Properties predicted by machine learning (not first-principles results).

Formula, Symmetry, Case, Method, Ionization potential (IP) [eV]
Y2O2IBr, P4mm, "(110) surface, from the bulk band edges", ML-DFT-HSE06, 6.6